amorphous N65P29Sr6 oxide | ML-r2SCAN+rVV10 (remark: a learned potential made the glass) | Young's modulus: 42.7 GPa
amorphous Sb40Sc10Te44Se6 | ML-r2SCAN+rVV10 (remark: a learned potential made the glass) | Young's modulus: 24.1 GPa
amorphous Hf₀.₅₁P₀.₂₇Sr₀.₂₂O₁.₉₁₅ | ML-r2SCAN+rVV10 (remark: a learned potential made the glass) | Young's modulus: 83 GPa
amorphous Zn₀.₇₄W₀.₁₅B₀.₁₁O₁.₃₅₅ | ML-r2SCAN+rVV10 (remark: a learned potential made the glass) | Young's modulus: 73 GPa
Co₈₅P₁₂Zr₃ glass | ML-DFT (r2SCAN) (remark: a learned potential made the glass; the modulus is about 15% above a fully relaxed glass's) | Young's modulus: 158 GPa
amorphous Ti₀.₃₉Nb₀.₂₉Al₀.₁₉Si₀.₁₃O₂.₀₅ | ML-r2SCAN+rVV10 (remark: a learned potential made the glass) | Young's modulus: 97 GPa
amorphous Si₀.₈H₀.₁₆N₀.₀₄ (mass density 2.417 g cm⁻³) | ML-r2SCAN+rVV10 (remark: a learned potential made the glass) | Young's modulus: 115 GPa
amorphous Co73Fe16Hf11 | ML-DFT (r2SCAN) (remark: a learned potential made the glass; the modulus is about 15% above a fully relaxed glass's) | Young's modulus: 153 GPa
amorphous Ge₅₀S₁₈Se₁₄Si₁₈ | ML-r2SCAN+rVV10 (remark: a learned potential made the glass) | Young's modulus: 57 GPa
amorphous Ga51Si49 oxide | ML-r2SCAN+rVV10 (remark: a learned potential made the glass) | Young's modulus: 71 GPa
amorphous As₄₀Se₃₀Si₁₈Te₁₂ | ML-r2SCAN+rVV10 (remark: a learned potential made the glass) | Young's modulus: 17.8 GPa
amorphous Si₀.₆₃La₀.₁₇Sr₀.₁₄Bi₀.₀₆O₁.₇₄₅ | ML-r2SCAN+rVV10 (remark: a learned potential made the glass) | Young's modulus: 66 GPa